Rough figures, taken from calculations and perturbed at random

hexagonal La2O3, Si replacing a La atom next to Zr replacing a La atom; approximate HSE06 (remark: the host may rearrange around Si_La–Zr_La(0); the host may rearrange around Si_La–Zr_La(-2)); 0/-2 ionization level above the VBM 5.01 eV
c-In2O3, C replacing an O atom next to a H interstitial; approximate HSE06; +1/-1 thermodynamic level (from VBM) 2.08 eV
HfO2 (Pca21), first-neighbour pair formed by substitutional Ta on the Hf site and Sc on the Hf sublattice; approximate HSE06; transition level above valence band (0/-1) 4.75 eV
wurtzite AlN, Zr at a site normally held by Al paired with a vacancy on the Al sublattice at nearest-neighbour distance; approximate HSE06; +1/0 thermodynamic level (from VBM) 0.63 eV
corundum (Al2O3), 1NN complex of C substituting for O with a vacancy on the O sublattice; approximate HSE06; ε(+1/0) above the valence band maximum 4.18 eV
rock-salt MgO, oxygen vacancy beside gallium replacing a magnesium atom; approximate HSE06; (+2/+1) level measured from the valence band maximum 2.26 eV
diamond cubic Si (Fd-3m), 1NN complex of interstitial C with one Zn atom in place of a host Si atom; approximate HSE06 (remark: Zn_Si–C_i can rearrange into a lower defect); -1/-2 level relative to the VBM 1.38 eV
low quartz (SiO2), single Li interstitial and the Si monovacancy on neighbouring sites; approximate HSE06 (remark: the host may rearrange around v_Si–Li_i(0); the host may rearrange around v_Si–Li_i(-1)); thermodynamic 0/-1 level above the valence band 2.96 eV
α-GaN, C on the Ga site next to a F_N substitution; approximate HSE06; E(+2/0) − E_VBM 2.56 eV
4H-SiC, interstitial N beside C on the Si site; approximate HSE06 (remark: the host may rearrange around C_Si–N_i(+3); C_Si–N_i(+2) can rearrange into a lower defect; the host may rearrange around C_Si–N_i(+2); C_Si–N_i can rearrange into a lower defect); +3/+2 charge-state transition energy above the VBM 0.63 eV
β-Ga2O3, Be_Ga-Ca_Ga complex; approximate HSE06; ε(-1/-2) − E_V 1.67 eV
monoclinic ZrO2, interstitial H atom paired with a single Zr vacancy at nearest-neighbour distance; approximate HSE06 (remark: the host may rearrange around v_Zr–H_i(0)); thermodynamic charge transition level (0/-3) from the valence band 1.74 eV
diamond, arsenic at a carbon site next to a S_C substitution; approximate HSE06 (remark: As_C–S_C(+1) has rearranged away from the named sites; the host may rearrange around As_C–S_C(+1)); location of ε(+2/+1) above the valence band edge 1.66 eV
molybdenite (MoS2) (P63/mmc), Mo vacancy immediately neighbouring the H interstitial; approximate HSE06; 0/-1 thermodynamic level (from VBM) 0.36 eV
Si2N2O (Cmc21), B_Si-P_Si complex; approximate HSE06; 0/-2 ionization level above the VBM 5.21 eV
hexagonal BN, Si replacing a B atom paired with a V_N vacancy; approximate HSE06; transition level above valence band (-1/-2) 5.3 eV